Y-Nb-Ga-Rh compound Y₃Nb₁₅Ga₈Rh₉ in Imm2 / ML-r²SCAN / mean interband ε2 from 800 to 2500 nm: 47.2
Li-Al compound Li₂Al in Cmcm / ML-r²SCAN / mean interband ε2 from 800 to 2500 nm: 10.5
EuCoSn3 in I4mm / ML-r²SCAN / mean interband ε2 from 800 to 2500 nm: 33.6
barium rhodium cobalt antimonide (Ba₂Rh₄CoSb₃) in P4̄m2 / ML-r²SCAN / mean interband ε2 from 800 to 2500 nm: 31.0
radium cadmium neodymium selenide (Ra₂CdNdSe₄) in P2/m / ML-r²SCAN / mean interband ε2 from 800 to 2500 nm: 0.7
neodymium zinc silicide (NdZn₆Si₂) in P4/mmm / ML-r²SCAN / mean interband ε2 from 800 to 2500 nm: 46.9
Rh-Au-Ga compound RhAuGa₄ in P4/mmm / ML-r²SCAN / mean interband ε2 from 800 to 2500 nm: 30.9
calcium gold antimonide (CaAu₂Sb₂) in P3̄m1 / ML-r2SCAN+rVV10 / mean interband ε2 from 800 to 2500 nm: 21.7
scandium vanadium germanide (ScV₆Ge₄) in P6̄m2 / ML-r²SCAN / mean interband ε2 from 800 to 2500 nm: 39.0
ZnAu₂SiTe₄ in I4̄2m / ML-r2SCAN+rVV10 / mean interband ε2 from 800 to 2500 nm: 5.1
rhodium aluminum germanide (Rh₅Al₄Ge) in C2/m / ML-r²SCAN / mean interband ε2 from 800 to 2500 nm: 22.9
Si₅Te₄W₅Se₄ in P4/mmm / ML-r²SCAN / mean interband ε2 from 800 to 2500 nm: 5.1
nickel indium antimonide (Ni₄InSb) in Cmcm / ML-r²SCAN / mean interband ε2 from 800 to 2500 nm: 49.5
Ti-Ni-Ga compound Ti₃NiGa₂ in P4/mmm / ML-r²SCAN / mean interband ε2 from 800 to 2500 nm: 35.2
Y₂MnFeCo₂Si₄ in P4̄m2 / ML-r²SCAN / mean interband ε2 from 800 to 2500 nm: 28.7
zirconium bismuth nitride (Zr₂Bi₂N) in P3̄m1 / ML-r²SCAN / mean interband ε2 from 800 to 2500 nm: 25.1